formula  space group  theory  Young's modulus [GPa]
MgGa3Ni5As2Pt9  P4/mmm  ML-DFT (r2SCAN)  194
Bi2NiCl8  No. 12  ML-r2SCAN+U+rVV10  23.2
LaCa2O4H  No. 123  ML-DFT (r2SCAN)  111
K2CrF7  C2/c  ML-r2SCAN+U  26.1
TaFeY6  No. 123  ML-DFT (r2SCAN)  70
Sc5Bi2As2SO  R3m  ML-r2SCAN+rVV10  90
MgIrCuIn  No. 216  ML-DFT (r2SCAN)  95
K10MnFe9O20(OH)4  No. 1  ML-r2SCAN+rVV10  53
CeRePt4  No. 55  ML-DFT (r2SCAN)  208
Sr2ScGa8MoIr4  Cmmm  ML-DFT (r2SCAN)  114
Y4FeRh  No. 12  ML-DFT (r2SCAN)  56
ordered Sn0.25Si0.75  No. 8  ML-DFT (r2SCAN)  123
Ag12Sb2Pd3Rh4  No. 62  ML-DFT (r2SCAN)  105
Ni2PbBr2  P-3m1  ML-DFT (r2SCAN)  30.6
Zr18V9Ga4Fe18Co3  Cm  ML-DFT (r2SCAN)  162
Sr2Mg7F18  No. 2  ML-DFT (r2SCAN)  110